These calculated values have been blurred a little, so none is exact

β-Ga2O3, single Be atom replacing Ga immediately neighbouring Zr occupying one Ga site / approximate HSE06 / energy lowering upon pairing, Be_Ga(-1) + Zr_Ga(+1) → Be_Ga–Zr_Ga(0): 0.72 eV
CdTe [F-43m], Cu atom at an interstitial site, q = +1, zinc-blende / approximate r2SCAN / diffusion barrier (in all three dimensions): 0.19 eV
polar orthorhombic HfO2, Al substituting for Hf next to Si on the Hf sublattice / approximate HSE06 (remark: the host may rearrange around Al_Hf–Si_Hf(+1); the host may rearrange around Al_Hf–Si_Hf(+2)) / transition level above valence band (+2/+1): 0.75 eV
silicon, Pt on Si's site next to interstitial Na / approximate HSE06 / binding energy of the +1 complex: 0.19 eV
α-Al2O3, complex of one C atom in place of a host O atom and Mg occupying one Al site at nearest-neighbour separation / approximate HSE06 / transition level for +2/+1 relative to the VBM: 2.85 eV
wurtzite AlN, nearest-neighbor pair of S at a N site and Ga substituting for Al / approximate HSE06 / thermodynamic charge transition level (0/-1) from the valence band: 5.68 eV
hexagonal La2O3, F substituting for O next to substitutional Hf on the La sublattice / approximate HSE06 (remark: a level of Hf_La(0) may be missing) / binding energy (attraction positive) for F_O(+1) + Hf_La(0) → F_O–Hf_La(+1): 0.54 eV
alpha-quartz SiO2 [P3221], C at a site normally held by O paired with a single P atom replacing Si at nearest-neighbour distance / approximate HSE06 / Fermi-level-dependent binding energy at mid-gap: 1.47 eV
4H-SiC, P replacing a C atom beside Cl replacing a C atom / approximate HSE06 / energy gain upon Cl_C(-1) + P_C(+1) → Cl_C–P_C(0): 0.01 eV
zinc-blende BAs, nearest-neighbour pair of C occupying one As site and a single Be atom replacing B / approximate HSE06 (remark: Be_B–C_As(0) may not be converged) / pair binding energy for a Fermi level at the valence band's top: 0.94 eV
rhombohedral LaAlO3 [R-3c], nearest-neighbour configuration of substitutional Sr on the La site and the Ca_La substitutional defect / approximate HSE06 / (-1/-2) level measured from the valence band maximum: -0.18 eV
diamond, nearest-neighbour configuration of N at a site normally held by C and a vacant C site / approximate HSE06 / ε(0/-1) referenced to the valence band edge: 2.7 eV
bixbyite Sc2O3, F_O-F_O pair / approximate HSE06 / transition level for -1/-2 relative to the VBM: 5.38 eV
monoclinic ZrO2, Al on Zr's site next to Mg on Zr's site / approximate HSE06 (remark: the host may rearrange around Al_Zr–Mg_Zr(-1)) / -1/-3 level relative to the VBM: 2.11 eV
rutile (TiO2), Al occupying one Ti site next to a single Nb atom replacing Ti / approximate HSE06 (remark: sensitive to the host's soft mode) / complex binding energy for total charge 0: 0.11 eV
bixbyite Y2O3, single Zr atom replacing Y as a nearest neighbour of Ca at a site normally held by Y / approximate HSE06 / binding energy (positive if they attract) (Ca_Y(-1) + Zr_Y(-1) → Ca_Y–Zr_Y(-2)): -0.59 eV
α-SnO [P4/nmm], N-on-O substitution next to N on the O sublattice / approximate HSE06 / binding energy (positive if they attract) (between neutral defects): -0.35 eV
zircon-type HfSiO4, nearest-neighbor pair of a H atom at an interstitial site and an Y_Hf substitution / approximate HSE06 / binding energy (positive if they attract) (Y_Hf(0) + H_i(+1) → Y_Hf–H_i(+1)): 0.35 eV
diamond-cubic Ge [Fd-3m], C on Ge's site next to interstitial H / approximate HSE06 / neutral complex dissociation energy: 1.74 eV
wurtzite ZnO [P63mc], Li substituting for Zn paired with one S atom in place of a host O atom at nearest-neighbour distance / approximate HSE06 (remark: Li_Zn–S_O(+5) can rearrange into a lower defect; Li_Zn–S_O(+5) may not be converged; a level of Li_Zn(0) may be missing; Li_Zn probably holds its hole too weakly here; the host may rearrange around S_O(+2)) / binding energy with the Fermi level at the valence band's top: 3.19 eV
zinc-blende InP [F-43m], Cd_In-Mg_In pair / approximate HSE06 / pair binding energy for a Fermi level at mid-gap: -0.51 eV
rock-salt MgO, titanium on the magnesium site / approximate HSE06 / E(+1/0) − E_VBM: 4.93 eV
wurtzite GaN, B_Ga-S_N pair / approximate HSE06 / binding energy of the complex formed via B_Ga(0) + S_N(+1) → B_Ga–S_N(+1): 0.86 eV
HfZrO4 [Pc], La atom occupying a Hf site paired with substitutional Y on the Zr sublattice, an ordered alloy / approximate HSE06 (remark: the host may rearrange around La_Hf–Y_Zr(+2); the host may rearrange around La_Hf(+1); the host may rearrange around Y_Zr(+1)) / binding energy of the complex formed via La_Hf(+1) + Y_Zr(+1) → La_Hf–Y_Zr(+2): 0.76 eV
cubic GaSb, 1NN complex of H at an interstitial site with the V_Sb defect / approximate HSE06 (remark: v_Sb–H_i can rearrange into a lower defect) / position of the +2/0 level above the VBM: 0.1 eV
antiferrodistortive SrTiO3, nearest-neighbour pair of Nb on the Ti sublattice and the Ti vacancy / approximate HSE06 (remark: sensitive to the host's soft mode; the perfect host can distort, which the reference lacks; Nb_Ti–v_Ti can rearrange into a lower defect; v_Ti can rearrange into a lower defect) / fixed-charge binding energy for Nb_Ti(+1) + v_Ti(-4) → Nb_Ti–v_Ti(-3): -0.16 eV
β-Si3N4, O_i interstitial beside Hf replacing a Si atom / approximate HSE06 / E_B (neutral): 1.14 eV
GeO2 [P3121], interstitial W diffusion, α-quartz, charge +2 / approximate r2SCAN (remark: r2SCAN's barrier changed by +0.51 eV from the smaller supercell to the larger, so it may not be converged in the cell's size; In r2SCAN a form with the displaced host atom further from the guest, or the host further rearranged, lies up to 0.1 eV below the lowest compact form) / energy barrier for diffusion (excluding formation) (along [0 0 1]): 1.46 eV
h-BN, complex of boron at a nitrogen site and boron replacing a nitrogen atom / approximate HSE06 / 0/-1 thermodynamic level below the CBM: 1.33 eV
orthorhombic Si2N2O, Al at a Si site paired with C on the N site / approximate HSE06 (remark: the host may rearrange around Al_Si–C_N(+2)) / complex binding energy for total charge +2: 1.76 eV